Surrogate-model predictions

Crystal	Theory	Remark	Ideal work of separation (W_sep) [J m-2]
Ta2N (10-10) (P-31m)/TaN (10-10) (P-62m)	ML-predicted r²SCAN+rVV10	-	4.96
LuMg (110) (Pm-3m)/Ba3SiO5 (112) (I4/mcm)	ML-predicted r²SCAN+rVV10	this method failed a lab check: work of separation	0.68
ScGe (010) (Cmcm)/Na2S5 (011) (Pnma)	ML-predicted r²SCAN+rVV10	this method failed a lab check: work of separation	1.84
KPrTe2 (10-14) (R-3m)/InGaP2 (100) (P-4m2) [zincblende (110)]	ML-predicted r²SCAN+rVV10	-	0.43
Cmcm Pd3S(001) on Fm-3m Pt(110)	ML-predicted r²SCAN+rVV10	-	3.28
Rh2O3 (100) (Pbcn)/CaZnF4 (001) (I4_1/a)	ML-predicted r²SCAN+rVV10	-	1.69
Fm-3m Pt(111) on Fm-3m Mg2Sn(110)	ML-predicted r²SCAN+rVV10	this method failed a lab check: work of separation	2.97
TaN (100) (Fm-3m)/ZnSe2 (110) (Pa-3)	ML-predicted r²SCAN+rVV10	this method failed a lab check: work of separation	1.66
Nb3Sn (100) (Pm-3n)/Cr (110) (Im-3m)	ML-predicted r²SCAN+rVV10	-	3.42
ZrB2 (11-20) (P6/mmm)/ScAl3N4 (010) (Cm) [wurtzite (11-20)]	ML-predicted r²SCAN+rVV10	this method failed a lab check: work of separation	2.57
Co (0001) (P6_3/mmc)/CuAl2 (211) (I4/mcm)	ML-predicted r²SCAN+rVV10	-	3.56
BeAl2O4 (100) (Pnma)/SrMg2As2 (10-11) (P-3m1)	ML-predicted r²SCAN+rVV10	-	1.69